Surrogate-model predictions

hexagonal Hf5Ge3(10-10) on a cubic LaSn3(110) substrate by ML-predicted r2SCAN+rVV10 → work of separation per unit area 2.6 J/m^2